Estimates, from a fitted model

ML-estimated formation enthalpy [eV per atom]
InS3Tb | -1.53
TlBrO₄ | -0.24
GeYb₄O₇ [P3̄m1] | -3.32
Sr2Ti2O7 | -3.37
Tl(AgTe)₂ | -0.16
BSn₄ | 0.00
SnTe₂ | -0.21
Na3HI7C3 | -0.34
Tl₃SnF₇ | -2.21
NiSnHg2Se5 | -0.33
Na₂Hf₃O₇ | -3.36
Rb₃LuBr₆ | -2.12
Sm₂HgC₃ [Immm] | -0.29
Se₀.₆₂Te₀.₃₈ | -0.03
CuI₂ | -0.23
HfZn₂.₄Al₀.₆ | -0.35
Sm₂Ge₂S₇ | -1.33
Li₁.₈₈Na₀.₁₂SO₄ | -2.12
SeFe₂O₄ | -1.34
AuSb4 [Aea2] | -0.01
Tm₄Ti₃O₁₂ | -3.67
ZnNd3 | -0.20
Sb₈Se₉ | -0.23
BaMnSn₄N₂O₈ | -1.69
Mg₂Zn | -0.09
LiLaF₄ [P6̄] | -4.07
CuSc₂S₄ | -1.66
NaH2P6BrO18 | -2.03
CsAsRh₆F₂₂ | -1.91
Ni₃O₆W [R3] | -1.65
Ca₃Ga₈ | -0.42
Ba₅Te₄S | -2.08